ML-GGA-PBEsol gives the (112) surface of Pt5SnSi (P4/mmm) an electron work function of 5.24 eV.
ML-r²SCAN predicts that a (113) slab of ThCaGe₂ (#63) has an electron work function of 3.35 eV.